A fitted model's guesses (not simulated directly).

1. lanthanum aluminum oxide (La₃AlO₆) (P1̄): ML-DFT (r2SCAN) κL (avg., isotopically pure, 300 K, r2SCAN-BTE) 2.7 W/m·K
2. magnesium iron fluoride (MgFeF₅) (C2/c): ML-r2SCAN+U compression modulus 90 GPa
3. HfZn₃ intermetallic (C2/m): ML-r2SCAN, from the Fermi surface mean intraband plasma frequency 4.3 eV
4. palmierite (K₂O₈PbS₂), I_{O} defect, under the most favorable growth conditions for the defect: ML-r2SCAN with HSE06 band edges (remark: further charges may be stable) formation energy with the Fermi level at midgap 3.1 eV
5. sodium niobium nitride (NaNbN₂) (R3̄m): ML-DFT (r2SCAN) ΔEf -1.0 eV per atom
6. ZnHgS2 (P3m1), at 300 K: ML-r2SCAN+rVV10 κL (isotopically pure) 1.9 W/m·K
7. CoGa₆GdYZn₆ (R3m): ML-DFT (r2SCAN) plasma energy ħω_p 3.7 eV
8. LiNi intermetallic (Pm3̄m), (310) facet: ML-DFT (PBEsol) electron work function 3.3 eV
9. WIr4 (I4/m): ML-DFT (r2SCAN) modulus of rigidity (G) 233 GPa
10. bismuth platinum sulfide (BiPtS₃) (P3): ML-r2SCAN+rVV10 estimated band gap 0.1 eV
11. tantalum rhodium iridium germanide (Ta₂RhIrGe₂) (Pm): ML-DFT (r2SCAN) total (electronic + ionic) dielectric constant 25
12. strontium gallium iodide (SrGa₂I₈) (P4₁): ML-r2SCAN+rVV10 hole effective mass mp* 3.2 m0
13. β-Al₁.₂₅In₀.₅Ga₀.₂₅O₃/β-Al₀.₇₅In₀.₅Ga₀.₇₅O₃ on β-In₀.₂₅Ga₁.₇₅O₃(010): an ML model of a dielectric-dependent hybrid + SOC (remark: this method failed a lab check) barrier height for holes going from the first layer to the second layer -0.2 eV
14. sodium lead plutonium telluride (Na₂PbPuTe₄) (P2/m): ML-hybrid DFT (HSE06) estimated band gap 0.2 eV
15. Bi₃Cl₄I₈Na₃O₃₆ (P1̄): ML-DFT (r2SCAN) hole effective mass mp* 9 m0
16. Ni₂O₉P₂Te (P1̄), Te_{Ni} defect: ML-hybrid DFT (HSE06) (remark: further charges may be stable) charge-state transition level (0/-) referenced to the VBM 3.5 eV
17. non-crystalline Si–Sc–O–N (26.1 at.% Si, 13.5 at.% Sc, 36.2 at.% O and 24.2 at.% N): ML-hybrid DFT (HSE06) (remark: a learned potential made the glass) estimated electronic band gap taking tail states into account 4.1 eV
18. GdOF (R-3m), Si on O's site, in the growth that favours it most: ML-r2SCAN with HSE06 band edges (remark: further charges may be stable) formation energy with the Fermi level at midgap 3.7 eV
19. Cd3BeS4 (I-42m): ML-DFT (r2SCAN) r2SCAN-calculated ε_inf 5.4
20. non-crystalline GaSeS (atomic ratio Ga:Se:S = 21:45:34): ML-hybrid DFT (HSE06) (remark: a learned potential made the glass) estimated gap without tail states 1.9 eV
21. non-crystalline GaGeTe (atomic ratio Ga:Ge:Te = 5:63:32): ML-DFT (r2SCAN) (remark: a learned potential made the glass) DC dielectric constant 25
22. CuMg(OH)4 (P21/c): ML-HSE06, on the structure from r2SCAN+U ion-clamped dielectric constant from the HSE06 hybrid functional 2.8
23. film of Ama2 Sr₂SnS₄(010) on P6₃/mmc WSe₂(0001), fit 2: ML-r2SCAN+rVV10 with HSE06 band edges barrier height for holes going from the film to the substrate -0.2 eV
24. Li3IO5 (Cmcm), O vacancy: ML-hybrid DFT (HSE06) (remark: further charges may be stable) charge-state transition level (+/0) referenced to the VBM 1.5 eV
25. CuMn2O4 (P21/c), (110) surface, from the bulk band edges: ML-r2SCAN+U ionization potential (IP) 5.4 eV
26. non-crystalline SiTeSe (atomic ratio Si:Te:Se = 6:85:9): ML-r2SCAN+rVV10 (remark: a learned potential made the glass) E 18 GPa
27. a-Mg₀.₇Y₀.₃O₁.₁₅ deposited on Ga₂AsP: ML-r2SCAN with hybrid band edges (remark: a learned potential made the glass; this method failed a lab check) barrier height for electrons going from the semiconductor to the insulator 1.2 eV
28. lanthanum platinum antimonide (LaPt₃Sb) (I4mm), interchange of one Pt atom and one La atom, charge: 0: ML-DFT (r2SCAN) total energy change on exchanging the positions of two nearby atoms 4.6 eV
29. Ba2Zn7H18 (P1), at 300 K: ML-DFT (r2SCAN) κL (isotopically pure) 1.1 W/m·K
30. Au₃ClI₂O₆Sr₆ (I4̄): ML-hybrid DFT (HSE06) estimated band gap 3.3 eV
31. cadmium zinc telluride (CdZn₃Te₄) (C2/m): ML-hybrid DFT (HSE06) optical dielectric constant 7.4
32. Si/Si on Si₀.₁₈₇₅Ge₀.₈₁₂₅(001): ML-HSE06 + SOC (remark: this method failed a lab check) barrier height for holes going from the first layer to the second layer 0.0 eV